Surrogate-model predictions

Formula, Method, Remark, Work of separation [J/m²]
Sc-terminated ScB2 (0001) covered by Sr (111), ML-r2SCAN+rVV10, "this method has passed no lab check, and failed one on pairs that react", 1.39
I4/mcm Zr2Ni(110) on R-3m RbNdSe2(10-14), ML-r2SCAN+rVV10, this method failed a lab check: work of separation, 1.53
PtCoO2 (0001) (R-3m) on a ScAl3 (111) (Pm-3m) substrate, ML-r2SCAN+rVV10, -, 6.82
K2SiF6 (110) (Fm-3m) on an AlP (100) (F-43m) substrate, ML-r2SCAN+rVV10, -, 0.51
Cmcm VB(010) on Fd-3m C(110), ML-r2SCAN+rVV10, this method failed a lab check: work of separation, 5.43
Pd2Si (0001) (P-62m) on a PtSn2 (110) (Fm-3m) substrate, ML-r2SCAN+rVV10, -, 2.15
NbN (10-10) (P-6m2) on a Ta3S2 (010) (Aem2) substrate, ML-r2SCAN+rVV10, -, 0.39
Ni3Sn4 (20-1) (C2/m) on a Mo (110) (Im-3m) substrate, ML-r2SCAN+rVV10, -, 3.44
Ta2B (101) (I4/mcm) on an InTe (111) (Fm-3m) substrate, ML-r2SCAN+rVV10, -, 2.48
CdSe (0001)A (P63mc) on a Mg4Ta2O9 (0001) (P-3c1) substrate, ML-r2SCAN+rVV10, -, 0.63
Im-3m Mo(110) on P-62m Pd2Ge(11-21), ML-r2SCAN+rVV10, -, 3.73
Pnma LaScO3(100) on P63/mmc MoSe2(0001), ML-r2SCAN+rVV10, -, 0.45
C2/m Hf2Te(001) on R-3m RbLuSe2(10-14), ML-r2SCAN+rVV10, this method failed a lab check: work of separation, 0.52
Pd4Se (001) (P-421c) on a Mg2Ge (111) (Fm-3m) substrate, ML-r2SCAN+rVV10, this method failed a lab check: work of separation, 3.01
Y3Ge5 (011) (Fdd2) on a BaMoO3 (100) (Pm-3m) substrate, ML-r2SCAN+rVV10, -, 2.36
P63/mcm Zr5Si3(10-10) on P63/mmc Hf(10-11), ML-r2SCAN+rVV10, -, 3.7